Formula; Symmetry; System; Theory; Defect formation energy [eV]
MgSnAl2O6; C2/c; neutral O vacancy, O-rich; ML-r2SCAN+U; 4.8